Rough figures, taken from calculations and perturbed at random.

The approximate r²SCAN prediction for the upper limit of the migration energy for three-dimensional diffusion of Ar migration by the interstitial mechanism in HfO2 (Pca21, polar orthorhombic, charge 0) is 2.93 eV.
Approximate r2SCAN+rVV10 with HSE06 band edges | the BaMg2P2(10-11)/SrTa4O11(11-22) interface | conduction band step from SrTa4O11 to BaMg2P2 | about 0.33 eV
When the P-on-Si substitution with 4 Ti and 4 Si neighbours in the film of the a-Ti0.50Si0.50-on-Si contact (site 11, sample 11) is treated with approximate r2SCAN (VASP, relaxed), the electron injection barrier shift is -0.04 eV.
The metastable charge-state transition level (2+/3+) under the CBM that approximate HSE06 assigns to a N dopant on an O site (N_O) in monoclinic ZrO2 is about 3.9 eV.
Using approximate r²SCAN, we find that the interface segregation energy with respect to a bulk-like site in InAs for interstitial Cl at the InAs/GaSb(001) interface (areal density 1.33 × 10¹⁴ cm⁻²) is about -0.2 eV.
With the approximate r2SCAN+rVV10 functional, the separation work for SrP(10-10)/monoclinic ZrO2(111) works out to about 1.45 J m⁻².
In the approximate r²SCAN description of the Be–vacancy complex (Be_B–Vac_B) in h-BN (P63/mmc) (remark: Be_B–v_B(0) can rearrange into a lower defect; Be_B–v_B(0) has rearranged away from the named sites; Be_B–v_B can rearrange into a lower defect; v_B can rearrange into a lower defect), the complex binding energy for Be_B^0 + Vac_B^0 -> (Be_B-Vac_B)^0 (isolated defects minus complex) is about 1.95 eV.
With the approximate r2SCAN+rVV10 with HSE06 band edges functional, the valence band step from BiOCl to HfNCl for BiOCl/HfNCl bilayer (remark: this method failed a lab check: barrier for holes) works out to about 0.65 eV.
Entry for the Al5C3N(0001)/Pd3P2S8(0001) interface: approximate r2SCAN+rVV10 with HSE06 band edges valence band step from Pd3P2S8 to Al5C3N = about 1.68 eV.
Within approximate HSE06, the complex binding energy for neutral defects (isolated defects minus complex) for P on Ge's site next to interstitial H in zinc-blende SiGe (F-43m, an ordered alloy) comes to 2.42 eV.
